Estimates for ideal, clean interfaces

Task: estimate the ML-r2SCAN+rVV10 result for a film of ZrGe2(010) [Cmcm] on CaF2(110) [Fm-3m] (remark: this method failed a lab check: work of separation).
Answer: interface separation energy 0.94 J/m^2

Q: What does ML-r2SCAN+rVV10 give for R-3m Sb(0001) on R-3 YI3(0001) (remark: this method failed a lab check: work of separation)?
A: The interface separation energy is 0.24 J/m^2.